Machine-learning estimates for possibly hypothetical materials (not simulated directly).

Calculations on In_{P} in InPS3 (space group Pnma) (in the growth that favours it most) with ML-r2SCAN+rVV10 with HSE06 band edges (remark: further charges may be stable) yield a defect formation energy with EF halfway between the VBM and CBM of 0.63 eV.

Calculations on a Zn(0001)/BaF2(111) stack with ML-r2SCAN+rVV10 with HSE06 band edges yield an electron barrier height of 3.26 eV.

Calculations on the (211) AlNbPd2 surface (space group Fm-3m) with ML-r2SCAN meta-GGA yield a WF of 4.24 eV.

Calculations on a neutral Rh vacancy in Co3RhPt12 (space group P4/mmm) (Rh-rich) with ML-r2SCAN meta-GGA yield a formation energy E_f of 0.67 eV.

With ML-r2SCAN+rVV10 with HSE06 band edges, we obtain for single-layer MoSSe (Se side down) on a RhTe2 electrode (remark: this method failed a lab check) an electron barrier height of 1.19 eV.

With ML-r2SCAN meta-GGA, we obtain for a single Er ↔ Y site swap in As4ErSm2Y (space group P2/m) (charge: 0) a formation energy of a pair of neighbouring anti-site defects of 0.03 eV.

With an ML model of a dielectric-dependent hybrid with spin–orbit coupling, we obtain for the CaSnO3/SrHfxGe1−xO3 (x = 0.25) interface on a (001) YGa0.25Lu0.75O3 substrate (remark: this method failed a lab check) a band offset CBM(SrHf0.25Ge0.75O3) − CBM(CaSnO3) of 0.29 eV.

With ML-r2SCAN+rVV10, we obtain for GeHg4S6 (space group Cc) a shear modulus μ of 16.0 GPa.